ML-r2SCAN+rVV10 gives P-31m Ta2N(10-10) on Fm-3m TiC(100) (remark: this method failed a lab check) a work of separation (WoS) of 3.6 J/m².